Surrogate-model predictions for real and hypothetical materials (not simulated directly)

ML-DFT-r2SCAN gives ScRhNb in Pnma a reflectance R(λ_dip) of 48.5 %.